Estimated by a model fitted to DFT

{"formula": "CuZn(110)/andalusite-type Al2SiO5(101)", "xc": "estimated r²SCAN+rVV10", "remark": "this method failed a lab check: a work of adhesion's change between two substrates", "W_sep [J/m^2]": 0.7}
{"formula": "P6/mmm SrAg5(0001) on Pm-3m ScAl3(110)", "xc": "estimated r²SCAN+rVV10", "W_sep [J/m^2]": 2.1}
{"formula": "AlP(110) on Se(10-10)", "xc": "estimated r²SCAN+rVV10", "W_sep [J/m^2]": 0.6}
{"formula": "NiAl(111) on GaAs(111)B", "xc": "estimated r²SCAN+rVV10", "remark": "this method failed a lab check: work of separation", "W_sep [J/m^2]": 2.6}
{"formula": "TaB(010) on cubic ZnS(110)", "xc": "estimated r²SCAN+rVV10", "remark": "this method failed a lab check: work of separation", "W_sep [J/m^2]": 2.5}
{"formula": "NiMnSb(100) on Nd2O2S(0001)", "xc": "estimated r²SCAN+rVV10", "remark": "this method failed a lab check: work of separation", "W_sep [J/m^2]": 1.5}
{"formula": "Fm-3m NaBr(110) on Pnma GeSe(100)", "xc": "estimated r²SCAN+rVV10", "W_sep [J/m^2]": 0.2}
{"formula": "Zn2V2O7(110) on Sr2NBr(0001)", "xc": "estimated r²SCAN+rVV10", "W_sep [J/m^2]": 0.3}
{"formula": "Ti(0001)/rhombohedral oxyfluoride-type YOF(0001)", "xc": "estimated r²SCAN+rVV10", "remark": "this method failed a lab check: a work of adhesion's change between two substrates", "W_sep [J/m^2]": 0.9}
{"formula": "Ba2BiSbO6(11-20) on SrN6(011)", "xc": "estimated r²SCAN+rVV10", "W_sep [J/m^2]": 0.6}
{"formula": "AuSn(10-11) on GaP(110)", "xc": "estimated r²SCAN+rVV10", "remark": "this method failed a lab check: work of separation", "W_sep [J/m^2]": 1}
{"formula": "Cmcm HfSi2(010) on Pm-3m PdCu3(111)", "xc": "estimated r²SCAN+rVV10", "W_sep [J/m^2]": 3.4}
{"formula": "Nb3Si2(100) on ErSb(100)", "xc": "estimated r²SCAN+rVV10", "W_sep [J/m^2]": 2.1}
{"formula": "Rh(111)/CuAl2-type Ta2B(101)", "xc": "estimated r²SCAN+rVV10", "remark": "this method has passed no lab check, and failed one on pairs that react", "W_sep [J/m^2]": 5.5}
{"formula": "Ti3Al(10-10) on Ag2ZnSiO4(010)", "xc": "estimated r²SCAN+rVV10", "remark": "this method failed a lab check: work of separation", "W_sep [J/m^2]": 3.3}
{"formula": "NbGe2(0001) on NbAs2(10-1)", "xc": "estimated r²SCAN+rVV10", "W_sep [J/m^2]": 1.9}
{"formula": "Fm-3m Co2MnSi(110) on I4/mmm ZrAl3(001)", "xc": "estimated r²SCAN+rVV10", "W_sep [J/m^2]": 3.5}
{"formula": "Ti2O(01-11) on TaN(10-10) (P-62m)", "xc": "estimated r²SCAN+rVV10", "W_sep [J/m^2]": 4.5}
{"formula": "CaCl2(110) on InAs(100)", "xc": "estimated r²SCAN+rVV10", "W_sep [J/m^2]": 0.4}
{"formula": "V5Si3(110) on Nb2B3(010)", "xc": "estimated r²SCAN+rVV10", "W_sep [J/m^2]": 5.2}
{"formula": "Sr(111)/orthorhombic perovskite-type SrHfO3(001)", "xc": "estimated r²SCAN+rVV10", "remark": "this method failed a lab check: a work of adhesion's change between two substrates", "W_sep [J/m^2]": 0.9}
{"formula": "Li(100) on ZrH2(101)", "xc": "estimated r²SCAN+rVV10", "W_sep [J/m^2]": 1.2}
{"formula": "Cu2ZnSiTe4(001) on Ba2CaWO6(110)", "xc": "estimated r²SCAN+rVV10", "W_sep [J/m^2]": 1}
{"formula": "TiB(001) on Sr3Ti2O7(001)", "xc": "estimated r²SCAN+rVV10", "remark": "this method failed a lab check: work of separation", "W_sep [J/m^2]": 1.8}